Surrogate-model predictions

estimated r²SCAN+rVV10 gives CsCl-type NdHg (110) on hexagonal Ta2GaC (0001) a work of separation of 3 J/m².